ML-HSE06 gives monoclinic MnTiS$_4$ (No. 10) an estimated band gap of 0.4 eV. ML-r²SCAN predicts that tetragonal Al$_2$GeSe$_4$ (No. 136) (remark: without LO-TO splitting) has a highest optical phonon frequency at Γ of 407 cm⁻¹. ML-r²SCAN gives Pt6AuSn (Fm-3m) a ρ(300 K) of 26 μΩ·cm. ML-r2SCAN+rVV10 with HSE06 band edges predicts that N at the S position (N$_{\mathrm{S}}$) in hexagonal GaS (gallium monosulfide) (No. 187) (remark: further charges may be stable) has an acceptor level (0/1−) above E$_v$ of 0.6 eV. an ML model of a dielectric-dependent hybrid+SOC gives La0.5Bi0.5Ga0.75In0.25O3/LaGaO3 on NdScO3(001) (remark: this method failed a lab check) a conduction band offset ΔE$_c$ (positive if lower in La$_{0.5}$Bi$_{0.5}$Ga$_{0.75}$In$_{0.25}$O$_3$) of 0.9 eV. ML-HSE06+SOC gives In$_x$Ga$_{1-x}$N (x = 0.25)/In$_x$Al$_{1-x}$N (x = 0.1875) (substrate: GaN(0001)) (remark: this method failed a lab check) a valence band offset ΔE$_v$ (positive if lower in In$_{0.1875}$Al$_{0.8125}$N) of 0.6 eV. ML-r2SCAN+U+rVV10 gives hexagonal ZnTiBr$_3$ (No. 188) a m$_e$* of 6 m₀. ML-DD-RSH-CAM gives a vacant O site (Va$_{\mathrm{O}}$) in cubic Gd$_3$Sc$_8$Al$_{21}$O$_{48}$ (No. 200) (remark: further charges may be stable) a donor level (1+/0) above E$_v$ of 5.4 eV. ML-r2SCAN+rVV10 predicts that a-As$_{22}$Sb$_{31}$Se$_{47}$ (remark: a learned potential made the glass) has an E of 20 GPa. ML-r²SCAN gives tetragonal CaPdAuGa$_2$ (No. 129) an ω$_p$ of 5.3 eV. ML-r2SCAN with HSE06 band edges gives NiP$_3$ on top of Si(111), with segregated Te (remark: this method failed a lab check) a Schottky barrier to the conduction band of 0.2 eV. ML-HSE06 predicts that the (10-11) surface of Na6TeO6 (R-3) (from the bulk band edges) has an ionization potential (IP) of 4.9 eV. ML-r2SCAN+rVV10 with HSE06 band edges predicts that a film of tetragonal SnO$_2$(100) on orthorhombic Sr$_3$As$_4$(010), coincidence cell 2 has a valence band offset ΔE$_v$ (positive if lower in Sr$_3$As$_4$) of -3.1 eV. ML-r2SCAN+rVV10 with HSE06 band edges gives monolayer SnSe on TiN(110) (remark: this method failed a lab check) a Schottky barrier to the conduction band of 0.8 eV. an ML model of a dielectric-dependent hybrid+SOC predicts that Ca$_x$Pb$_{1-x}$GeO$_3$ (x = 0.5)/LaAl$_x$In$_{1-x}$O$_3$ (x = 0.75) (substrate: NdGaO$_3$(001)) (remark: this method failed a lab check) has a conduction band offset ΔE$_c$ (positive if lower in Ca$_{0.5}$Pb$_{0.5}$GeO$_3$) of 3.7 eV. an ML model of the study of adsorption in HSE06 (starting from r2SCAN+rVV10's structures) predicts that a rhombohedral ScV$_3$(0001) slab (No. 166) has an E$_{ads}$(S) from HSE06 of -3.5 eV.